ClIrF₆ in P1̄, T = 300 K by ML-r²SCAN -> phonon frequency below which 50% of the heat is carried 40 cm-1
double perovskite WMnCa₂O₆, T = 300 K by ML-r²SCAN+U -> phonon frequency below which 50% of the heat is carried 63 cm-1
Li6BaO4 in P42/nmc, at 300 K by ML-r²SCAN+U -> phonon frequency below which 50% of the heat is carried 62 cm-1
Na₂Sb₄O₇ in C2/c, T = 300 K by ML-r²SCAN -> phonon frequency below which 50% of the heat is carried 32 cm-1
MgAg₂SiTe₃S in Cm, T = 300 K by ML-r²SCAN -> phonon frequency below which 50% of the heat is carried 22 cm-1
RhBr₃ (rhodium tribromide) in R3̄c, T = 300 K by ML-r²SCAN -> phonon frequency below which 50% of the heat is carried 43 cm-1
Zr₃Na₁₄K₂O₁₄ in Immm, T = 300 K by ML-r²SCAN -> phonon frequency below which 50% of the heat is carried 52 cm-1
CrSrP₂O₇ in P2, T = 300 K by ML-r²SCAN+U -> phonon frequency below which 50% of the heat is carried 56 cm-1